According to ML-r2SCAN+rVV10 with HSE06 band edges, monolayer antimonene on HfTe2 (remark: this method failed a lab check) has a Schottky barrier Φ_n of 1.4 eV.
According to ML-r2SCAN+rVV10 with HSE06 band edges, the CoSi2(111)/1L-PdS2 contact (remark: this method failed a lab check) has a Schottky barrier Φ_n of 0.8 eV.
According to ML-r2SCAN+rVV10 with HSE06 band edges, the Pd(111)/1L-ZrS2 contact (remark: this method failed a lab check) has a Schottky barrier Φ_n of 0.6 eV.
According to ML-r2SCAN+rVV10 with HSE06 band edges, the Pt(111)/1L-SnO contact (remark: this method failed a lab check) has a Schottky barrier Φ_n of 1.8 eV.
At the ML-r2SCAN+rVV10 with HSE06 band edges level, monolayer BiOI on TiS2 (remark: this method failed a lab check) shows a Schottky barrier Φ_n of 1.1 eV.
According to ML-r2SCAN+rVV10 with HSE06 band edges, the Cd(10-10)/1L-ZrNCl contact (remark: this method failed a lab check) has a Schottky barrier Φ_n of 0.2 eV.
According to ML-r2SCAN+rVV10 with HSE06 band edges, monolayer GeS on Nb(110) (remark: this method failed a lab check) has a Schottky barrier Φ_n of 1.1 eV.
At the ML-r2SCAN+rVV10 with HSE06 band edges level, the Ag(100)/1L-GaSe contact (remark: this method failed a lab check) shows a Schottky barrier Φ_n of 0.6 eV.
According to ML-r2SCAN+rVV10 with HSE06 band edges, monolayer arsenene on Ir(100) (remark: this method failed a lab check) has a Schottky barrier Φ_n of 1.0 eV.
According to ML-r2SCAN+rVV10 with HSE06 band edges, the Mo(110)/1L-Bi2Se3 contact (remark: this method failed a lab check) has a Schottky barrier Φ_n of -0.5 eV.
At the ML-r2SCAN+rVV10 with HSE06 band edges level, the Zr(0001)/1L-Sb2Te3 contact (remark: this method failed a lab check) shows a Schottky barrier Φ_n of -0.1 eV.
According to ML-r2SCAN+rVV10 with HSE06 band edges, the Mo(111)/1L-TiS3 contact (remark: this method failed a lab check) has a Schottky barrier Φ_n of 0.0 eV.
At the ML-r2SCAN+rVV10 with HSE06 band edges level, the Ru(0001)/1L-Bi2Se3 contact (remark: this method failed a lab check) shows a Schottky barrier Φ_n of -0.8 eV.
At the ML-r2SCAN+rVV10 with HSE06 band edges level, monolayer GaTe on Ag(100) (remark: this method failed a lab check) shows a Schottky barrier Φ_n of 0.5 eV.
At the ML-r2SCAN+rVV10 with HSE06 band edges level, the TiC(100)/1L-TiS3 contact (remark: this method failed a lab check) shows a Schottky barrier Φ_n of 0.2 eV.
At the ML-r2SCAN+rVV10 with HSE06 band edges level, the Ir(110)/1L-PbI2 contact (remark: this method failed a lab check) shows a Schottky barrier Φ_n of 0.6 eV.